Estimates from a network trained on simulations for materials that may not exist (not simulated directly).

We ran ML-r²SCAN+rVV10 with HSE06 band edges on P63/mmc BN (0001) on a Pnma SrIn2O4 (100) substrate and found that its VBO (film relative to the substrate) is 0.14 eV. When Fm-3m CaSe(100) on R3m Sb2TeSe2(0001) is calculated with ML-r²SCAN+rVV10 with HSE06 band edges, the VBO (film relative to the substrate) is -0.09 eV.